Surrogate-model predictions for possibly hypothetical materials (not first-principles results)

Y3As5S (001) surface (Pmmn)
functional: an ML model of the study of adsorption in HSE06+D4 (starting from r2SCAN's structures)
energy change on nitrogen adsorption using the HSE06 hybrid functional with Grimme's D4 dispersion: 0.84 eV

LiCo3C (100) surface (Pm-3m)
functional: ML-r²SCAN
CH3 adsorption energy using the regularized-restored SCAN (r²SCAN) functional: 0.05 eV

CaZrO3 (0001) surface (R-3)
functional: an ML model of the study of adsorption in HSE06+D4 (starting from r2SCAN's structures)
energy change on hydrogen adsorption using the HSE06 hybrid functional with Grimme's D4 dispersion: 1.62 eV

TaV2Ga (100) surface (Pmmn)
functional: an ML model of the study of adsorption in HSE06+D4 (starting from r2SCAN's structures)
energy change on sulfur adsorption using the HSE06 hybrid functional with Grimme's D4 dispersion: -3.50 eV

Ce2Fe3Po4GeW2 (101) surface (P2/m)
functional: ML-RPBE
oxygen adsorption energy calculated with the RPBE functional: -0.90 eV

TiTa4B10 (201) surface (C2/m)
functional: ML-r²SCAN
E_ads(F) from r2SCAN: -1.48 eV

LuMnGe2 (010) surface (Cmmm)
functional: an ML model of the study of adsorption in HSE06+D4 (starting from r2SCAN's structures)
energy change on hydrogen adsorption using the HSE06 hybrid functional with Grimme's D4 dispersion: -0.61 eV

SrHo2Te3 (30-31) surface (P6_3/mmc)
functional: ML-RPBE
CO adsorption energy (RPBE): -1.02 eV

Ba5PtAu2O (100) surface (Cmc2_1)
functional: an ML model of the study of adsorption in HSE06+D4 (starting from r2SCAN's structures)
energy change on hydrogen adsorption using the HSE06 hybrid functional with Grimme's D4 dispersion: -0.59 eV

NiRh2Sn6 (01-11) surface (P-3m1)
functional: ML-RPBE
carbon adsorption energy calculated with the RPBE functional: 3.92 eV

Cr4Si3 (0001) surface (R-3)
functional: ML-RPBE
oxygen adsorption energy calculated with the RPBE functional: -1.00 eV

Y6Zn3Fe4Si9 (131) surface (Cmmm)
functional: ML-RPBE
hydrogen adsorption energy calculated with the RPBE functional: -0.68 eV

Y3Sc2 (10-110) surface (R-3m)
functional: an ML model of the study of adsorption in HSE06+D4 (starting from r2SCAN's structures)
E_ads of OH (HSE06+D4): -2.91 eV

Y3AlCu13Ni6 (10-12) surface (P6/mmm)
functional: ML-RPBE
sulfur adsorption energy calculated with the RPBE functional: -2.29 eV

Ti6SiSc (Pm-3), (100) surface
functional: an ML model of the study of adsorption in HSE06+D4 (starting from r2SCAN's structures)
energy change on hydrogen adsorption using the HSE06 hybrid functional with Grimme's D4 dispersion: -1.28 eV

Pd5InAs (102) surface (P4/mmm)
functional: ML-RPBE
oxygen adsorption energy calculated with the RPBE functional: 1.31 eV